Surrogate-model predictions

ML-r2SCAN+rVV10 predicts that tetragonal HfH2(112) deposited on inverse perovskite Ti3AlN(110) has a W_sep of 3.27 J m⁻².
ML-r2SCAN+rVV10 gives cubic Co2MnGa(110) deposited on rhombohedral BiFeO3(11-20) (remark: this method failed a lab check: work of separation) a W_sep of 2.14 J m⁻².
ML-r2SCAN+rVV10 gives MgCu2-type ScNi2(111) deposited on cubic YPd3(110) a W_sep of 4.04 J m⁻².
ML-r2SCAN+rVV10 gives orthorhombic SrSi6N8(100) deposited on tetragonal FeF2(001) a W_sep of 2.45 J m⁻².
ML-r2SCAN+rVV10 predicts that cubic TiN(100) deposited on orthorhombic IrSi(101) has a W_sep of 1.9 J m⁻².
ML-r2SCAN+rVV10 predicts that tetragonal HfSiS(001) deposited on hexagonal CaAgAs(10-10) (remark: this method failed a lab check: work of separation) has a W_sep of 0.72 J m⁻².
ML-r2SCAN+rVV10 gives Pnna BiTaO4(010) on R-3 CaPtF6(01-12) a W_sep of 0.27 J m⁻².
ML-r2SCAN+rVV10 gives Pbam Y4C5(100) on R3m GeTe(11-20) (remark: this method failed a lab check: work of separation) a W_sep of 1.28 J m⁻².
ML-r2SCAN+rVV10 predicts that cubic AgBr(100) deposited on ReO3-type UO3(100) has a W_sep of 0.47 J m⁻².
ML-r2SCAN+rVV10 gives trigonal GeO2(10-10) deposited on zinc-blende BN(110) a W_sep of 1.58 J m⁻².
ML-r2SCAN+rVV10 gives hexagonal ZnO(0001)A deposited on trigonal MgCl2(0001) a W_sep of 0.52 J m⁻².
ML-r2SCAN+rVV10 predicts that P63/mmc MoS2(0001) on Fm-3m CaS(100) has a W_sep of 0.33 J m⁻².
ML-r2SCAN+rVV10 predicts that Pnma Ni2Ge(001) on C2/m AlNbO4(110) (remark: this method failed a lab check: work of separation) has a W_sep of 1.54 J m⁻².
ML-r2SCAN+rVV10 predicts that Cmcm CrB(010) on Cmcm Nb2B3(010) has a W_sep of 4.55 J m⁻².
ML-r2SCAN+rVV10 predicts that tetragonal ZrH2(101) deposited on tetragonal Mo2N(100) has a W_sep of 2.89 J m⁻².
ML-r2SCAN+rVV10 predicts that orthorhombic V3B4(001) deposited on cubic V3Sb(110) has a W_sep of 5.97 J m⁻².
ML-r2SCAN+rVV10 predicts that Cmcm CaTi2O4(010) on P42/mnm TiO2(110) (remark: this method failed a lab check: work of separation) has a W_sep of 1.57 J m⁻².
ML-r2SCAN+rVV10 predicts that face-centered cubic Pd(100) deposited on monoclinic Ni3Sn4(20-1) has a W_sep of 3.28 J m⁻².
ML-r2SCAN+rVV10 predicts that chalcopyrite-type ZnSnSb2(110) deposited on zinc-blende BN(110) has a W_sep of 0.32 J m⁻².
ML-r2SCAN+rVV10 predicts that hexagonal Na3P(0001) deposited on hexagonal MoS2(0001) has a W_sep of 0.51 J m⁻².
ML-r2SCAN+rVV10 gives hexagonal Hf(10-10) deposited on hexagonal YSi2(11-20) a W_sep of 2.9 J m⁻².
ML-r2SCAN+rVV10 predicts that tetragonal Ni3P(101) deposited on body-centered cubic V(110) has a W_sep of 4.74 J m⁻².
ML-r2SCAN+rVV10 gives tetragonal FePt(001) deposited on trigonal PtS2(0001) (remark: this method failed a lab check: work of separation) a W_sep of 2.32 J m⁻².
ML-r2SCAN+rVV10 predicts that Pmc21 ScAlN2(100) [wurtzite (11-20)] on P42/mnm MnF2(101) has a W_sep of 2.57 J m⁻².